Estimated by a model fitted to DFT

diamond, Li_C-K_i complex / estimated HSE06 / charge-conserving binding energy for Li_C(-1) + K_i(+1) → Li_C–K_i(0) 3.57 eV
polar orthorhombic HfO2, Lu_Hf substitutional defect and W substituting for Hf on neighbouring sites / surrogate HSE06 / binding energy evaluated at mid-gap 0.42 eV
HfZrO4 [Pc], complex of Re on the Hf sublattice and one F atom in place of a host O atom at nearest-neighbour separation, an ordered alloy / ML-HSE06 / stabilization energy of the pair in F_O(-1) + Re_Hf(-3) → F_O–Re_Hf(-4) 0.73 eV
2H-MoS2 [P63/mmc], complex of Hf on the Mo site and a missing S atom / ML-predicted HSE06 / reaction energy gain for Hf_Mo(-1) + v_S(0) → Hf_Mo–v_S(-1) 0.44 eV
fluorite CeO2, complex of substitutional Ge on the Ce sublattice and Sc substituting for Ce / ML-HSE06 / binding energy of the complex formed via Ge_Ce(0) + Sc_Ce(0) → Ge_Ce–Sc_Ce(0) 0.49 eV
rock-salt MgO, chromium atom at an interstitial site beside lithium replacing a magnesium atom / estimated HSE06 / neutral complex dissociation energy 5.56 eV
rutile GeO2, Na replacing a Ge atom beside Al at a Ge site / ML-HSE06 / binding energy of the -3 complex -0.43 eV
silicon, Ag_Si-Li_i pair / ML-estimated HSE06 / energy lowering upon pairing, Ag_Si(0) + Li_i(+1) → Ag_Si–Li_i(+1) 0.42 eV
zinc-blende ZnS, O_S-O_i complex / ML-estimated HSE06 / neutral-state association energy 0.76 eV
wurtzite BeO, nearest-neighbor pair of Li in place of one Be atom and Ga at a Be site / surrogate HSE06 / complex binding energy, Ga_Be(-1) + Li_Be(-1) → Ga_Be–Li_Be(-2) -0.37 eV
α-Al2O3, Cd_Al substitutional defect immediately neighbouring Mo at a site normally held by Al / ML-predicted HSE06 / neutral-state association energy 3.97 eV
4H-SiC, nearest-neighbor pair of a Te_Si substitution and B on the Si site / ML-estimated HSE06 / binding energy (attraction positive) for B_Si(-1) + Te_Si(0) → B_Si–Te_Si(-1) 0.41 eV